Surrogate-model predictions

crystal, symmetry, case, theory, result
monoclinic HfO2, P21/c, C on Hf's site next to S on O's site, ML-estimated hybrid DFT (HSE06), complex binding energy (energy released on pairing) for C_Hf⁰ + S_O²⁺ ⇌ (C_Hf–S_O)²⁺ 3.12 eV
gallium arsenide, -, As_Ga–F_As center, surrogate hybrid DFT (HSE06), "complex binding energy (energy released on pairing) for p-type limit, EF = Ev 0.28 eV"
wurtzite AlN, P63mc, Ca on Al's site next to interstitial Cr, estimated hybrid DFT (HSE06), "complex binding energy (energy released on pairing) for p-type limit, EF = Ev 0.69 eV"
monoclinic gallium(III) oxide, -, As_O–Mo_Ga center, ML-predicted hybrid DFT (HSE06), complex binding energy (energy released on pairing) for As_O²⁺ + Mo_Ga²⁺ ⇌ (As_O–Mo_Ga)⁴⁺ -0.48 eV
sapphire (aluminum oxide), -, F_O–S_O center, ML-hybrid DFT (HSE06), complex binding energy (energy released on pairing) for neutral defects 0.54 eV
gallium nitride, -, Mg_Ga–Se_N center, surrogate hybrid DFT (HSE06), complex binding energy (energy released on pairing) for Mg_Ga⁻ + Se_N⁺ ⇌ (Mg_Ga–Se_N)⁰ 0.62 eV
silicon, -, Pd_Si–Li_i center, ML-estimated hybrid DFT (HSE06), complex binding energy (energy released on pairing) for Pd_Si⁻ + Li_i⁺ + e⁻ ⇌ (Pd_Si–Li_i)⁻ 0.9 eV
HfZrO4, Pc, "Be on Zr's site next to La on Hf's site, an ordered alloy", surrogate hybrid DFT (HSE06), complex binding energy (energy released on pairing) for Be_Zr²⁻ + La_Hf⁻ ⇌ (Be_Zr–La_Hf)³⁻ 0.23 eV
monoclinic ZrO2, P21/c, interstitial H next to interstitial Na, surrogate hybrid DFT (HSE06), complex binding energy (energy released on pairing) for H_i⁺ + Na_i⁺ ⇌ (H_i–Na_i)²⁺ -0.04 eV
zinc oxide, -, C_O–Zn_i center, ML-estimated hybrid DFT (HSE06), complex binding energy (energy released on pairing) for C_O⁻ + Zn_i²⁺ ⇌ (C_O–Zn_i)⁺ 2.03 eV
zinc-blende InP, F-43m, Sn on In's site next to Sr on In's site, ML-predicted hybrid DFT (HSE06), complex binding energy (energy released on pairing) for neutral defects 1.69 eV
3C-silicon carbide, #216, B_C–Cl_C center, ML-hybrid DFT (HSE06), "complex binding energy (energy released on pairing) for p-type limit, EF = Ev 0.65 eV"
sinoite (disilicon dinitride oxide), -, C_Si–Hf_Si center, surrogate hybrid DFT (HSE06), "complex binding energy (energy released on pairing) for n-type limit, EF = Ec 0.29 eV"
bixbyite indium(III) oxide, #206, C_O–Ta_In center, ML-predicted hybrid DFT (HSE06), complex binding energy (energy released on pairing) for EF = Ev + Eg/2 -2.77 eV
zinc-blende SiGe, -, "As_Ge–F_i center, long-range-ordered alloy", estimated hybrid DFT (HSE06), complex binding energy (energy released on pairing) for As_Ge⁺ + F_i⁺ ⇌ (As_Ge–F_i)²⁺ -0.24 eV
gallium phosphide, -, Na_Ga–Zn_Ga center, ML-hybrid DFT (HSE06), complex binding energy (energy released on pairing) for Na_Ga⁻ + Zn_Ga⁻ ⇌ (Na_Ga–Zn_Ga)²⁻ -0.11 eV